In place of calculations or measurements, all entries below give a machine-learned model's estimate of what the named method would yield. Some random noise has been added.

In the ML-predicted HSE06 description of a vacant site bordered by two Bi and two Te in substitutional positions in diamond cubic Si (Fd-3m), the total binding energy (energy released on assembling the neutral cluster from isolated neutral defects) is 9.1 eV.
In ML-predicted HSE06, the binding energy (positive if they attract) (between neutral defects) associated with v$_\text{Ge}$-Y$_\text{Si}$ in zinc-blende GeSi (an ordered alloy) is 3.5 eV.
Entry for Ca_{Ge}–Nᵢ in zinc blende SiGe (an ordered alloy): ML-predicted HSE06 binding energy (positive if they attract) (between neutral defects) = 2.87 eV.
Turning to the (B(Si)–Cd(Ge)) defect complex in zinc-blende Si0.5Ge0.5 (F-43m, ordered alloy), the ML-predicted HSE06 pairing energy for neutral pair from neutral constituents (positive = bound) amounts to 0.6 eV.
For the association energy (neutral pair from neutral constituents, energy cost of separating the pair) for the complex formed by C in an interstitial position and a vanadium-on-Ge substitution in zinc-blende Si0.5Ge0.5 (alloy in an ordered configuration), the ML-predicted HSE06 value is 2.8 eV.
The predicted pair binding energy (neutral defects, energy cost of separating the pair) for a defect pair of a substitutional vanadium impurity and a substitutional Ta impurity in Si, using ML-predicted HSE06, is about 2.0 eV.
Note that the ML-predicted HSE06 Eb (positive means attraction) for neutral defects for the titanium–carbon complex (Ti_{i}–C_{Si}) in diamond cubic Si is 0.38 eV.
For the E_b (positive if bound) for neutral pair from neutral constituents for the complex formed by a substitutional Sb impurity and a substitutional Sb impurity (SbSi–SbSi) in diamond cubic Si (Fd-3m, cubic), the ML-predicted HSE06 value is about 0.0 eV.
Q: What is the ML-predicted HSE06 attachment energy (one extra neutral interstitial joining a neutral cluster, positive if bound) for Si-I containing an interstitial hydrogen atom attached to a vacancy whose nearest neighbours include one Zn? A: 2.61 eV.
With ML-predicted HSE06, the trapping energy (energy released when the neutral cluster binds one more neutral interstitial) for a single manganese interstitial attached to the dopant-decorated vacancy Al3V in diamond-cubic Ge (Fd-3m) is about 2.7 eV.
The predicted trap binding energy (last interstitial only, all species neutral, positive if trapped) for an extra tungsten atom between lattice sites added to the AsV cluster in silicon-I, using ML-predicted HSE06, is 3.3 eV.
For a system consisting of interstitial Na next to interstitial Ti in diamond cubic Si (Fd-3m), the ML-predicted HSE06 binding energy of the complex for neutral pair from neutral constituents (positive if bound) is about 1.14 eV.
Going by ML-predicted HSE06, the binding energy (neutral pair from neutral constituents, positive if bound) for the Mn–Cd complex (Mn_{i}–Cd_{Ge}) in zinc-blende Si0.5Ge0.5 (ordered alloy) should be 1.5 eV.
For the trap binding energy (last interstitial only, all species neutral, positive if trapped) for a cluster of one Be substituted next to a vacancy in α-Ge after capturing nickel at an interstitial site, the ML-predicted HSE06 value is 2.5 eV.
The entry for the complex formed when an extra sodium atom between lattice sites joins a vacancy decorated with two N on adjacent substitutional sites in Si (silicon) records the ML-predicted HSE06 capture energy (drop in energy on adding one neutral interstitial to the neutral cluster) as 3.64 eV.
